Predictions of a model fitted to DFT for real and hypothetical materials (not calculations).

We ran an ML model of a dielectric-dependent hybrid + SOC on the junction between β-Ga2O3 and β-Ga0.5Al1.5O3, pseudomorphic on β-Al0.75Ga1.25O3(001) (remark: this method failed a lab check) and found that its hole barrier from the first layer into the second is 0.29 eV.

When interstitial Ga in Ga2Te3 (Cc) is calculated with ML-r²SCAN+rVV10 with HSE06 band edges (remark: further charges may be stable), the transition level above valence band (0/-1) is 1.29 eV.

We ran ML-r²SCAN with hybrid band edges on a 4H-SiC channel with an amorphous Al0.7B0.3O1.09N0.27 dielectric (remark: a learned potential made the glass; this method failed a lab check) and found that its electron barrier is 1.36 eV.

We ran ML-r²SCAN+rVV10 with HSE06 band edges on single-layer PdS2 contacted by Cu(100) (remark: this method failed a lab check) and found that its electron barrier is 0.58 eV.